Machine-learning estimates, not calculations

orthorhombic AuSn4 (110) on tetragonal Sr2Nb5O9 (001) | ML-estimated r2SCAN+rVV10 | ideal work of separation (W_sep) 1 J m-2